Machine-learning estimates, not calculations

{"compound": "Rh(001)/Zr-terminated CaZrO₃(010) interface", "method": "ML-r2SCAN+rVV10", "remark": "this method failed a lab check: a work of adhesion's change between two substrates", "work of separation [J/m²]": 1.79}
{"compound": "film of Ac(111) on Cu₂CdSiS₄(110)", "method": "ML-r2SCAN+rVV10", "remark": "this method failed a lab check: work of separation", "work of separation [J/m²]": 1.38}
{"compound": "R3c Ag3AsSe3(11-20) on F-43m BN(110)", "method": "ML-r2SCAN+rVV10", "work of separation [J/m²]": 0.41}
{"compound": "film of Na(100) on Mg(101̄0)", "method": "ML-r2SCAN+rVV10", "work of separation [J/m²]": 0.72}
{"compound": "film of NiGe(101) on YB₄(100)", "method": "ML-r2SCAN+rVV10", "work of separation [J/m²]": 2.79}
{"compound": "film of TaRu(101) on Ti₈C₅(011̄2)", "method": "ML-r2SCAN+rVV10", "work of separation [J/m²]": 4.02}
{"compound": "Pm-3m HoRh(111) on F-43m AlAs(100)", "method": "ML-r2SCAN+rVV10", "remark": "this method failed a lab check: work of separation", "work of separation [J/m²]": 2.85}
{"compound": "film of A15 W(111) on DyH₂(111)", "method": "ML-r2SCAN+rVV10", "work of separation [J/m²]": 3.2}